Machine-learning estimates, not calculations

Task: estimate the estimated r2SCAN+rVV10 result for a film of Mg(0001) [P6₃/mmc] on AlInP₂(001) [P4̄m2] [zincblende (100)] (remark: this method failed a lab check: work of separation).
Answer: work of separation 1.1 J/m²

Q: What does estimated r2SCAN+rVV10 give for a film of Pt₃Si(111̄) [C2/m] on AgScO₂(0001) [R3̄m] (remark: this method failed a lab check: work of separation)?
A: The work of separation is 2 J/m².